Machine-learning estimates, not calculations

Compound  Space group  Case  Method  Remark  Result
alpha-GaN  -  Si_Ga-C_i pair  estimated HSE06  -  neutral complex dissociation energy 1.28 eV
4H-SiC  P63mc  Ag_C-C_Si pair  estimated HSE06  shallow levels aren't counted  thermodynamic +2/+1 level above the valence band 0.38 eV
rhombohedral LaAlO3  R-3c  Ge_La-Co_i pair  surrogate HSE06  shallow levels aren't counted  transition level above valence band (+3/+2) 2.23 eV
Pt  -  Cl_Pt bound to a nearest-neighbour Pt vacancy, fcc  estimated r2SCAN  -  rate-limiting migration barrier 0.86 eV